* Ba5O2(NbO4)2 in P-1, (011) surface plane, from the bulk band edges: ML-r²SCAN ionization potential (IP) 3.63 eV
* P6O in R-3m, (12-32) surface plane, from the bulk band edges: ML-r²SCAN ionization potential (IP) 5.42 eV
* Hf2N2S in P-3m1, (10-10) surface plane, from the bulk band edges: ML-r²SCAN ionization potential (IP) 5.84 eV
* Ag5(VO4)Te in P4/nmm, (101) surface plane, from the bulk band edges: ML-r²SCAN ionization potential (IP) 5.30 eV
* PtMn(VO4)2 in P2_1/m, (10-1) surface plane, from the bulk band edges: ML-HSE ionization potential (IP) 7.58 eV
* NaFeO2 in R-3m, (11-20) surface, from the bulk band edges: ML-HSE ionization potential (IP) 5.33 eV
* AgAl3As2S2 in P-4m2, (001) surface plane, from the bulk band edges: ML-HSE ionization potential (IP) 5.47 eV
* Mg5Ti2O8F2 in P2_1/c, (001) surface plane, from the bulk band edges: ML-r²SCAN ionization potential (IP) 7.33 eV
* NaPuVF6 in P-31c, (11-24) surface plane, from the bulk band edges: ML-HSE ionization potential (IP) 4.69 eV
* ordered Sr0.2Ca0.8O in C2/m, (31-2) surface plane, from the bulk band edges: ML-HSE ionization potential (IP) 4.90 eV
* Cd2Hg2Te2O5 in P-4, (201) surface, from the bulk band edges: ML-HSE ionization potential (IP) 6.03 eV
* NaCaLuF6 in P3, (10-10) surface plane, from the bulk band edges: ML-HSE ionization potential (IP) 9.66 eV
* PbSe in I4/mmm, (103) surface, from the bulk band edges: ML-r2SCAN+rVV10 ionization potential (IP) 4.75 eV
* Fe2ZrO5 in Cmcm, (130) surface plane, from the bulk band edges: ML-HSE ionization potential (IP) 6.81 eV
* CsSr4YAs4 in P21/m, (10-1) surface, from the bulk band edges: ML-r²SCAN ionization potential (IP) 2.85 eV
* Li5AgSe3 in C2/c, (023) surface plane, from the bulk band edges: ML-HSE ionization potential (IP) 4.94 eV